Properties predicted by machine learning for materials that may not exist (not simulated directly)

According to ML-r2SCAN, Os and As on each other's sites in OsAsSe (space group P21/c) (charge: 0) has a formation energy of a close antisite pair of 4.89 eV.
At the ML-r2SCAN level, the interchange of one La atom and one Mg atom in RuMgLa$_4$ (space group F$\bar{4}$3m, no. 216) (charge: 0) shows a formation energy of a close antisite pair of 0.73 eV.
At the ML-r2SCAN level, the interchange of one N atom and one O atom in Hg$_4$P$_6$ON$_{12}$ (space group I$\bar{4}$3m, no. 217) (charge: 0) shows a formation energy of a close antisite pair of 1.17 eV.
At the ML-r2SCAN level, Re and Zr on each other's sites in ZrRe2 (space group Fd-3m) (charge: 0) shows a formation energy of a close antisite pair of 3.14 eV.
According to ML-r2SCAN, the interchange of one As atom and one Ir atom in Ir$_2$SrAs$_2$ (space group I4/mmm, no. 139) (charge: 0) has a formation energy of a close antisite pair of 2.50 eV.
At the ML-r2SCAN level, the interchange of one Sb atom and one Pd atom in Pd$_2$BaSb$_2$ (space group P4/nmm, no. 129) (charge: 0) shows a formation energy of a close antisite pair of 1.53 eV.
At the ML-r2SCAN level, the interchange of one Rh atom and one Ge atom in Rh$_4$Ge (space group I4/m, no. 87) (charge: 0) shows a formation energy of a close antisite pair of 0.68 eV.
According to ML-r2SCAN, the interchange of one La atom and one Co atom in CoLa (space group Cmcm, no. 63) (charge: 0) has a formation energy of a close antisite pair of 3.00 eV.
At the ML-r2SCAN level, the interchange of one P atom and one Rh atom in skutterudite RhP$_3$ (charge: 0) shows a formation energy of a close antisite pair of 4.72 eV.
At the ML-r2SCAN level, the interchange of one P atom and one Ni atom in NiMgP$_2$O$_7$ (space group Cc, no. 9) (charge: 0) shows a formation energy of a close antisite pair of 4.14 eV.
According to ML-r2SCAN, the interchange of one Ga atom and one Ge atom in GaNb$_4$GeC$_2$ (space group P$\bar{6}$m2, no. 187) (charge: 0) has a formation energy of a close antisite pair of 0.03 eV.
According to ML-r2SCAN, Ga and Sc on each other's sites in ScNi2Ga (space group Fm-3m) (charge: 0) has a formation energy of a close antisite pair of 1.23 eV.
According to ML-r2SCAN, the interchange of one Pt atom and one Ir atom in IrPt (space group P6$_3$/mmc, no. 194) (charge: 0) has a formation energy of a close antisite pair of 0.19 eV.
At the ML-r2SCAN level, the interchange of one Fe atom and one Ba atom in FeCdBa$_2$S$_4$ (space group P1, no. 1) (charge: 0) shows a formation energy of a close antisite pair of 2.65 eV.
According to ML-r2SCAN, the interchange of one S atom and one Ti atom in TiS (space group P4/nmm, no. 129) (charge: 0) has a formation energy of a close antisite pair of 5.38 eV.
According to ML-r²SCAN+U, Sr and Al on each other's sites in Sr2AlSbO6 (space group P21/c) (charge: 0) has a formation energy of a close antisite pair of 5.35 eV.
At the ML-r2SCAN level, the interchange of one Ni atom and one Cr atom in Ni$_8$Cr$_5$ (space group I$\bar{4}$3m, no. 217) (charge: 0) shows a formation energy of a close antisite pair of 0.16 eV.
At the ML-r²SCAN+rVV10 level, the interchange of one Te atom and one Zn atom in In$_2$NiZn$_{21}$Te$_{24}$ (space group Pm, no. 6) (charge: 0) shows a formation energy of a close antisite pair of 2.82 eV.
At the ML-r²SCAN+rVV10 level, Cs and Ge on each other's sites in CsGe2Br5 (space group I4/mcm) (charge: 0) shows a formation energy of a close antisite pair of 0.97 eV.
According to ML-r2SCAN, the interchange of one Zn atom and one Pd atom in Pd$_5$In$_2$Zn$_3$ (space group C2, no. 5) (charge: 0) has a formation energy of a close antisite pair of 0.46 eV.
According to ML-r2SCAN, the interchange of one Sr atom and one Ru atom in RuSrO$_5$ (space group P2$_1$/c, no. 14) (charge: 0) has a formation energy of a close antisite pair of 4.47 eV.
At the ML-r2SCAN level, Tl and Sb on each other's sites in TlBa2SbO6 (space group Fm-3m) (charge: 0) shows a formation energy of a close antisite pair of 1.60 eV.
At the ML-r²SCAN+rVV10 level, the interchange of one Al atom and one Ga atom in ordered Ga$_{0.75}$Al$_{0.25}$Sb (space group P$\bar{4}$3m, no. 215) (charge: 0) shows a formation energy of a close antisite pair of -0.01 eV.
According to ML-r2SCAN, the interchange of one Se atom and one Cu atom in ScCuCa$_2$O$_3$Se (space group P4/nmm, no. 129) (charge: 0) has a formation energy of a close antisite pair of 4.34 eV.